Approximate values: calculated results with some random noise added.

The short answer is that the approximate HSE06 metastable Ec − ε(+5/+4) for Mg on Ga's site next to S on O's site in β-Ga2O3 (C2/m) (remark: Mg_Ga–S_O(+5) has rearranged away from the named sites; Mg_Ga–S_O(+5) may not be converged) is about 1.89 eV.
If approximate HSE06 is used for a defect pair of O-site C and Hf-site Sn in monoclinic HfO₂ (remark: some electrons of C_O–Sn_Hf(-4) may be the host's own), the resulting metastable Ec − ε(-3/-4) is about 0.2 eV.
The approximate HSE06 data give the metastable Ec − ε(0/-1) for Ga on Sn's site next to N on O's site in rutile SnO2 (P42/mnm) as 1.60 eV.
As for a defect pair of Ti-site Mg and O-site N in anatase TiO₂, the metastable Ec − ε(+3/+2) with approximate HSE06 comes out at about 1.86 eV.
In the approximate HSE06 description of a defect pair of Si-site Al and O-site C in alpha-quartz SiO₂ (P3₂21, #154) (remark: Al_Si–C_O(+3) may not be converged), the metastable Ec − ε(+3/+2) is about 5.3 eV.
Question: For a defect pair of Hf-site Ta and a vacant Zr site in HfZrO₄ (Pc, #7, alloy in an ordered configuration) (remark: Ta_Hf–v_Zr can rearrange into a lower defect), what is the metastable Ec − ε(-2/-3) in approximate HSE06? Answer: 4.3 eV.
Property: metastable Ec − ε(0/-1); system: interstitial H in zinc-blende GaAs (F-43m); approximate HSE06 value: 1.3 eV.
According to approximate HSE06, the metastable Ec − ε(-1/-2) for a defect pair of H in an interstitial position and H in an interstitial position in monoclinic ZrO₂ (P2₁/c, #14) equals about 1.9 eV.
In approximate HSE06, the metastable Ec − ε(+1/0) associated with a defect pair of Mg-site Al and H in an interstitial position in MgO is 2.75 eV.
Within the approximate HSE06 approximation, the metastable Ec − ε(-4/-5) for a defect pair of Al-site C and Al-site Zn in alpha-Al₂O₃ (R-3c, #167) takes the value 0.6 eV.
The approximate HSE06 data give the metastable Ec − ε(-2/-3) for a defect pair of Hf-site La and Hf-site W in HfZrO₄ (Pc, #7, alloy in an ordered configuration) as 0.66 eV.
